A fitted model's guesses for real and hypothetical materials.

At the ML-r²SCAN level, amorphous Sb66Al34 oxynitride with 23% N (remark: a learned potential made the glass) shows a predicted gap with tail states of 2.2 eV. At the ML-HSE06 level, amorphous Y₃₄.₉Zn₁₁O₃₅.₇N₁₈.₄ (remark: a learned potential made the glass) shows a predicted gap with tail states of 3.2 eV.